Machine-learning estimates, not calculations

## P21/c Co2Al9(001) on P42/mnm CoGa3(001)
estimated r²SCAN+rVV10 results
interface separation energy: 3.3 J m-2

## film of V3B2(201) on thorium tetrachloride (101)
estimated r²SCAN+rVV10 results
remark: this method failed a lab check: work of separation
interface separation energy: 1.2 J m-2

## film of lanthanum monotelluride (100) on silicon(111)
estimated r²SCAN+rVV10 results
remark: this method failed a lab check: work of separation
interface separation energy: 2.1 J m-2

## film of diplatinum silicide (112) on Pd3Sn(100)
estimated r²SCAN+rVV10 results
interface separation energy: 3.3 J m-2